Crystal  Space group  Case  Method  Remark  Result
niobium carbide (100)/1L platinum ditelluride contact  -  -  ML-r²SCAN+rVV10  -  ideal work of separation (unrelaxed) 0.88 J m⁻²
strontium zirconate/La0.5Y0.5ScO3 heterojunction (substrate: PrScO3(001))  -  -  an ML model of a dielectric-dependent hybrid + SOC  this method failed a lab check  valence band offset of SrZrO3 with respect to La0.5Y0.5ScO3 -0.59 eV
Ca6PtAg5  Cmmm  -  ML-r2SCAN meta-GGA  -  Drude plasma frequency 5.43 eV
KNb0.5Sb0.5O3/SrHf0.5Sn0.5O3 heterojunction (substrate: SrHf0.5Sn0.5O3(001))  -  -  an ML model of a dielectric-dependent hybrid + SOC  this method failed a lab check  valence band offset of KNb0.5Sb0.5O3 with respect to SrHf0.5Sn0.5O3 0.40 eV
ScTi2N(101) slab  Cmmm, orthorhombic  -  ML-r2SCAN meta-GGA  -  γ_surf 1.84 J m⁻²
NiAsSe3  C2/m  (001) surface  ML-r²SCAN+rVV10  -  γ_surf 0.18 J m⁻²
Hf on AlGaN2(000-1)  -  -  ML-r²SCAN with HSE06 band edges  this method failed a lab check  Schottky barrier Φn 1.00 eV
Zn2Sn2As3P  C2, monoclinic  C_P center  ML-r²SCAN+rVV10 with HSE06 band edges  further charges may be stable  (1-/0) CTL above the VBM 0.00 eV
Be2BAsN4  I-42m  -  ML-r2SCAN meta-GGA  -  formation energy -0.82 eV/atom
amorphous Al71Li14Sr15 oxide  -  -  ML-r²SCAN+rVV10  a learned potential made the glass  formation energy -3.16 eV/atom
dititanium nitride/indium phosphide (100) metal-semiconductor junction  -  -  ML-r²SCAN with HSE06 band edges  this method failed a lab check  Schottky barrier Φn 0.35 eV
STO  Pm-3m, cubic  -  ML-r²SCANh  without LO-TO splitting  highest Γ-point phonon frequency 543 1/cm
MgZnS2  Cm, monoclinic  Zn_S center  ML-r²SCAN+rVV10 with HSE06 band edges  further charges may be stable  (0/1+) CTL above the VBM 2.34 eV
TiN(001) on Pb-ended PbTiO3(100) (tetragonal perovskite structure)  -  -  ML-r²SCAN+rVV10  this method failed a lab check  ideal work of separation 0.75 J m⁻²
ruthenium dioxide/Ga2AsSb(001) metal-semiconductor junction  -  -  ML-r²SCAN with HSE06 band edges  this method failed a lab check  Schottky barrier Φn 0.30 eV
amorphous Hf0.76La0.18Zr0.06O1.91  -  -  ML-r²SCAN+rVV10  a learned potential made the glass  formation energy -3.76 eV/atom